Machine-learning estimates, not calculations

{"formula": "C", "sg": "Fd-3m", "case": "substitutional arsenic adjacent to substitutional chlorine", "xc": "estimated hybrid DFT (HSE06)", "binding energy (positive if they attract) (As_C(0) + Cl_C(-2) → As_C–Cl_C(-2)) [eV]": 5.17}
{"formula": "theta-Al2O3", "sg": "C2/m", "case": "hafnium atom occupying an aluminum lattice site adjacent to lithium in an interstitial position", "xc": "ML-estimated hybrid DFT (HSE06)", "binding energy (positive if they attract) (Hf_Al(-1) + Li_i(+1) → Hf_Al–Li_i(0)) [eV]": 1.18}
{"formula": "monoclinic ZrO2", "case": "tantalum atom occupying a zirconium lattice site adjacent to lithium in an interstitial position", "xc": "surrogate hybrid DFT (HSE06)", "binding energy (positive if they attract) (Ta_Zr(0) + Li_i(+1) → Ta_Zr–Li_i(+1)) [eV]": 0.14}
{"formula": "tungstenite (WS2)", "sg": "P63/mmc", "case": "aluminum atom occupying a tungsten lattice site adjacent to manganese in an interstitial position", "xc": "ML-hybrid DFT (HSE06)", "binding energy (positive if they attract) (Al_W(-2) + Mn_i(+2) → Al_W–Mn_i(0)) [eV]": 2.51}
{"formula": "4H-SiC", "sg": "P63mc", "case": "chlorine atom occupying a carbon lattice site adjacent to a tin atom occupying a carbon lattice site", "xc": "surrogate hybrid DFT (HSE06)", "binding energy (positive if they attract) (between neutral defects) [eV]": 0.17}
{"formula": "HfO2", "sg": "Pca21", "case": "P on Hf's site next to interstitial H", "xc": "ML-estimated hybrid DFT (HSE06)", "binding energy (positive if they attract) (P_Hf(-3) + H_i(-1) → P_Hf–H_i(-4)) [eV]": 0.73}
{"formula": "diamond cubic Si", "sg": "Fd-3m", "case": "Ge on Si's site next to Ti on Si's site", "xc": "ML-hybrid DFT (HSE06)", "binding energy (positive if they attract) (Ge_Si(0) + Ti_Si(0) → Ge_Si–Ti_Si(0)) [eV]": 0.08}
{"formula": "cubic In2O3", "case": "beryllium atom occupying an indium lattice site adjacent to a silicon atom occupying an indium lattice site", "xc": "surrogate hybrid DFT (HSE06)", "binding energy (positive if they attract) (Fermi level at mid-gap) [eV]": 0.64}
{"formula": "monoclinic Ga2O3", "case": "cadmium atom occupying a gallium lattice site adjacent to a zinc atom occupying a gallium lattice site", "xc": "ML-predicted hybrid DFT (HSE06)", "binding energy (positive if they attract) (Cd_Ga(0) + Zn_Ga(0) → Cd_Ga–Zn_Ga(0)) [eV]": 0.47}
{"formula": "GaAs", "case": "scandium atom occupying a gallium lattice site adjacent to an arsenic vacancy", "xc": "surrogate hybrid DFT (HSE06)", "binding energy (positive if they attract) (Fermi level at the valence band's top) [eV]": 0.37}
{"formula": "sinoite (Si2N2O)", "case": "magnesium atom occupying a silicon lattice site adjacent to carbon in an interstitial position", "xc": "estimated hybrid DFT (HSE06)", "binding energy (positive if they attract) (Mg_Si(-2) + C_i(-2) → Mg_Si–C_i(-4)) [eV]": -1.83}
{"formula": "alpha-quartz SiO2", "sg": "P3221", "case": "Be on Si's site next to Na on Si's site", "xc": "ML-predicted hybrid DFT (HSE06)", "binding energy (positive if they attract) (Be_Si(-2) + Na_Si(-1) → Be_Si–Na_Si(-3)) [eV]": 0.22}